Neural-network predictions for possibly hypothetical materials (not first-principles results):

Q: What does ML-r2SCAN give for Pt on a diamond(111) substrate?
A: The interface energy is 3.3 J/m².

Task: estimate the ML-r2SCAN result for YGa on an InP(001) substrate.
Answer: interface energy -1.0 J/m²

Task: estimate the ML-r2SCAN result for RuAl on SiGe(001).
Answer: interface energy 0.5 J/m²

Task: estimate the ML-r2SCAN result for Pt3Te4 on Ge(111).
Answer: interface energy 0.2 J/m²

Q: What does ML-r2SCAN give for MgLa on an AlP(001) substrate?
A: The interface energy is -1.0 J/m².

Q: What does ML-r2SCAN give for ZrNi on 4H-SiC(000-1)?
A: The interface energy is 1.3 J/m².

Task: estimate the ML-r2SCAN result for Zr2Rh on ZnO(10-10).
Answer: interface energy -4.1 J/m²

Q: What does ML-r2SCAN give for V$_4$As$_3$ on a diamond(001) substrate?
A: The interface energy is 4.2 J/m².

Q: What does ML-r2SCAN give for LaSi on a Cd$_2$SeTe(001) substrate?
A: The interface energy is -1.2 J/m².

Q: What does ML-r2SCAN give for FeAl on a Si(001) substrate?
A: The interface energy is 0.9 J/m².

Q: What does ML-r2SCAN give for YGa$_2$ on a Si(001) substrate, with segregated As?
A: The interface energy is 0.6 J/m².

Q: What does ML-r2SCAN give for ScCu on an α-Ga$_2$O$_3$(11-20) substrate?
A: The interface energy is -5.7 J/m².

Q: What does ML-r2SCAN give for ReB$_2$ on an AlN(0001) substrate?
A: The interface energy is 3.5 J/m².

Q: What does ML-r2SCAN give for TaNi3 on Si(110), with segregated Se?
A: The interface energy is 0.3 J/m².

Task: estimate the ML-r2SCAN result for Tl on a ZnS(110) substrate.
Answer: interface energy 0.4 J/m²

Task: estimate the ML-r2SCAN result for RhIn on GaN(000-1).
Answer: interface energy 1.7 J/m²

Task: estimate the ML-r2SCAN result for Mo$_2$B on an AlGaAs$_2$(001) substrate.
Answer: interface energy 1.7 J/m²

Q: What does ML-r2SCAN give for Nb$_2$AlC on a Ge(111) substrate?
A: The interface energy is 0.4 J/m².

Task: estimate the ML-r2SCAN result for PtGe on an InGaP$_2$(001) substrate.
Answer: interface energy 0.7 J/m²

Task: estimate the ML-r2SCAN result for CaSi on GaN(000-1).
Answer: interface energy 0.9 J/m²

Q: What does ML-r2SCAN give for Rh2Sb on InGaP2(001)?
A: The interface energy is 0.2 J/m².

Task: estimate the ML-r2SCAN result for NiSb on a CdS(0001) substrate.
Answer: interface energy 0.7 J/m²

Task: estimate the ML-r2SCAN result for V$_3$Sn on an AlN(0001) substrate.
Answer: interface energy 2.2 J/m²

Q: What does ML-r2SCAN give for ScNiGa$_2$ on a N-terminated diamond(001) substrate?
A: The interface energy is 2.1 J/m².